Sr2P2Cl3O5 [P21] by ML-r2SCAN+rVV10 -> bulk modulus 37.0 GPa
C12H13Cl3O5 [P-1] by ML-r2SCAN+rVV10 -> effective mass of a hole (m*$_{h}$) 10.4 m0
HfNi2 [I4/mmm] by ML-r2SCAN meta-GGA (remark: without LO-TO splitting) -> highest-frequency Γ mode without LO–TO splitting 237 cm⁻¹
Rb$_{3}$Na$_{6}$Ag$_{9}$As$_{2}$P$_{4}$ [P$\bar{4}$2$_{1}$c] by ML-r2SCAN meta-GGA -> average lattice thermal conductivity κ$_{L}$ at 300 K without isotope scattering (Boltzmann transport equation, r2SCAN) 0.64 W m⁻¹ K⁻¹
Au2Ga on AlGaN2(0001) by ML-r2SCAN meta-GGA -> γ$_{int}$ 0.91 J/m²
BL Nb$_{2}$PtS$_{6}$ by ML-r2SCAN+rVV10 (remark: this method failed a lab check) -> separation energy per unit area 0.352 J/m²
amorphous Te53Sb6Se23As18 by ML-r2SCAN+rVV10 (remark: a learned potential made the glass) -> gravimetric density 5.34 g cm⁻³
Cs3Y3Hf2Zr10N18 [P2] by ML-r2SCAN+rVV10 -> bulk modulus 154 GPa
amorphous Si52Mg28Pt10B10 oxide by ML-r2SCAN meta-GGA (remark: a learned potential made the glass) -> ε(0) 6.10
β-AlGaO$_{3}$/β-In$_{0.5}$Al$_{1.5}$O$_{3}$ heterojunction, ($\bar{2}$01) orientation, at the in-plane lattice constant of β-Al$_{1.5}$In$_{0.25}$Ga$_{0.25}$O$_{3}$ by an ML model of a dielectric-dependent hybrid + spin-orbit coupling (remark: this method failed a lab check) -> VBO (β-AlGaO$_{3}$ relative to β-Al$_{1.5}$In$_{0.5}$O$_{3}$) -0.22 eV
CaCu2Se2 [P-3m1], Cu on Ca's site by ML-r2SCAN with HSE06 band edges (remark: further charges may be stable) -> (0/+) donor level above the valence band 0.01 eV
Hf$_{5}$Al$_{2}$Cu$_{3}$(0001) surface [R$\bar{3}$m] by ML-r2SCAN meta-GGA -> energy of hydrogen adsorption with the regularized-restored SCAN (r²SCAN) functional -1.03 eV
SbFe$_{3}$In$_{2}$ [P$\bar{3}$m1] by ML-r2SCAN meta-GGA -> G 36.2 GPa
CaMgIn$_{6}$ [P$\bar{6}$m2] by ML-r2SCAN meta-GGA -> G 8.8 GPa
Fr$_{3}$KPt$_{2}$BiSb$_{3}$ [P2$_{1}$/m], native K interstitial by an ML model of the study of a defect (r2SCAN+rVV10, against HSE06's band edges) (remark: further charges may be stable) -> defect formation enthalpy at mid-gap E$_{F}$ under the growth conditions most favourable to the defect 0.95 eV
a-TaHfSiON (16.2 at.% Ta, 10.4 at.% Hf, 7.9 at.% Si, 41.9 at.% O and 23.6 at.% N) by ML-r2SCAN with HSE06's shift (remark: a learned potential made the glass; this method failed a lab check) -> predicted Tauc optical gap 3.51 eV